Neither calculated nor measured, every value below is a machine-learned model's estimate of what the named method would find. Some random noise has been added.

Our estimated hybrid DFT (HSE06) estimate of the E$_{bind}$ (neutral pair from neutral constituents, energy cost of separating the pair) for the molybdenum–manganese complex (Mo$_{\mathrm{Ti}}$–Mn$_{\mathrm{i}}$) in rutile titanium dioxide (P4$_{2}$/mnm, tetragonal) is about 2.57 eV.
For the interface segregation energy (lowest-energy interface site minus semiconductor bulk site) for an interface between titanium digermanide (C54) and germanium(111) containing H at an interstitial site (remark: an idealized interface), the estimated DFT (r2SCAN) value is about -1.11 eV.
If you need the Eb (energy released on pairing) for neutral pair from neutral constituents for a Sc–Ru defect pair (Sc_Si–Ru_i) in Si-I, estimated hybrid DFT (HSE06) gives 2.80 eV.
The table lists the estimated hybrid DFT (HSE06) binding energy (positive if they attract) (between neutral defects) for a nearest-neighbor B_i–Ge_La pair in rhombohedral LAO (R-3c, rhombohedral) as 3.6 eV.
For a system consisting of a vacancy of Si next to interstitial Li in Si2N2O (Cmc21), the estimated hybrid DFT (HSE06) association energy for neutral defects (positive means attraction) is about 6.6 eV.
Note that the estimated DFT (r2SCAN) best-site segregation energy for Sb at a site normally held by Ge at the interface that germanium(110) forms with lanthanum monosilicide (remark: an idealized interface) is about -1.1 eV.
For an interface holding 1.6 atoms/nm² of Mg between tantalum(110) and beryllium oxide (112̄0) (remark: not checked against measurements), the relaxed interfacial work of separation at the estimated DFT (r2SCAN) level of theory is about 0.8 J/m2.
